Surrogate-model predictions

At the estimated r2SCAN+rVV10 level, P-3m1 CaI2(0001) on Cmc21 Ag5SbS4(010) shows a work of separation of 0.2 J/m². At the estimated r2SCAN+rVV10 level, cubic CsH(100)/hexagonal MoS$_2$(0001) shows a work of separation of 0.3 J/m². At the estimated r2SCAN+rVV10 level, cubic YZn(100)/rhombohedral KSmS$_2$(0001) (remark: this method failed a lab check: work of separation) shows a work of separation of 0.6 J/m². According to estimated r2SCAN+rVV10, P-3m1 Co2AlSi2(11-20) on Cmcm HfGe2(010) has a work of separation of 2.8 J/m². According to estimated r2SCAN+rVV10, Pbca PdS2(001) on Pnnm FeAs2(010) has a work of separation of 0.5 J/m². According to estimated r2SCAN+rVV10, the WSi-terminated W$_5$Si$_3$(110)–Ir(001) interface (remark: this method has passed no lab check, and failed one on pairs that react) has a work of separation of 5.8 J/m². According to estimated r2SCAN+rVV10, cubic LaZn(111)/CsCl-type HoHg(110) has a work of separation of 2 J/m². At the estimated r2SCAN+rVV10 level, P4/mmm NbIr(101) on Fm-3m Co2FeAl(110) shows a work of separation of 4.7 J/m². According to estimated r2SCAN+rVV10, cubic YB$_6$(110)/orthorhombic Fe$_3$Al$_2$Si$_4$(010) has a work of separation of 3 J/m². At the estimated r2SCAN+rVV10 level, P-3m1 CaI2(0001) on F-43m GaN(100) shows a work of separation of 0.2 J/m². At the estimated r2SCAN+rVV10 level, cubic ZnSe(111)B/rhombohedral Bi$_2$Se$_3$(0001) shows a work of separation of 0.3 J/m². At the estimated r2SCAN+rVV10 level, NiAs-type RhTe(10$\bar{1}$0)/cubic ErSb(100) shows a work of separation of 0.8 J/m². At the estimated r2SCAN+rVV10 level, orthorhombic LaOS(201)/tetragonal LaOBr(001) shows a work of separation of 0.4 J/m². According to estimated r2SCAN+rVV10, Im-3m Na(100) on C2/m TiO(20-1) has a work of separation of 0.8 J/m². According to estimated r2SCAN+rVV10, pyrochlore Bi$_2$Ru$_2$O$_7$(100)/cubic MgS(100) (remark: this method failed a lab check: work of separation) has a work of separation of 1 J/m². At the estimated r2SCAN+rVV10 level, P63/mmc Pt2Si3(0001) on Cmc21 MoP2(111) shows a work of separation of 2.4 J/m².